Estimates, from a fitted model

Columns: ML-estimated Debye temperature θ_D [K]; ML-estimated bulk modulus B [GPa]; ML-estimated indentation hardness [GPa]; ML-estimated coefficient of thermal conductivity [W/(m K)]
BiBr5H10N2O 180, 14.7, 0.76, 0.69
S0.7Se1.3Ta 200, 48.0, 3.07, 8
Na0.2Li1.8O2 650, 64, 2.69, 2.8
PtSbZr 240, 140, 4.78, 5.0
GeNi2Y 320, 117, 6.2, 11
Ge2Rh3Sr 380, 139, 8.0, 29
YCr2SiC (Cmcm) 510, 139, 7.7, 9
GdGeO6Sr2 440, 140, 7.6, 2.8
La7Pt3 160, 47.2, 2.34, 0.9
Ge6.5Os3Ga0.5 360, 171, 8.4, 4.0
Ba2LuRuN6 300, 97, 7.4, 3.3
As2Ca2Sr 270, 38.0, 2.49, 3.4
B6Co12Ho0.4Er0.6 520, 221, 13.6, 15
Na0.6Ni0.95Cu0.05O2 400, 95, 5.9, 5.3
SmBi0.2Sb0.8Te 220, 63, 2.50, 7.7
CdI4K2 110, 11.1, 0.373, 0.49
Br6NiSn 150, 15.6, 1.05, 0.9
MgAl0.1Ga0.9Ge 280, 59, 3.21, 14
AsRhY (P-62m) 280, 124, 6.1, 6.7
Nd2S7Si2 290, 49.3, 3.03, 1.0
Fe2Se3Sr 200, 35.6, 1.56, 1.9
Ru0.2Fe0.8B 670, 251, 14.2, 17
Fe6Mo6C 460, 260, 11.1, 7.2
LaPt1.19Si2.81 350, 133, 6.8, 20
BrCsSe3 (Pnma) 120, 11.8, 0.65, 0.49
Pt4SnYb (F-43m) 210, 187, 4.91, 10
Be3La2O18Si6 600, 134, 10.7, 3.5
As3K2V3 (P-6m2) 240, 43.3, 3.54, 5.6
AsBrPd 170, 32.2, 2.41, 1.9
KO4VZn 310, 37.5, 3.49, 2.0
As2AuNd 230, 91, 2.72, 13
Cl2LuPd5 220, 86, 2.04, 24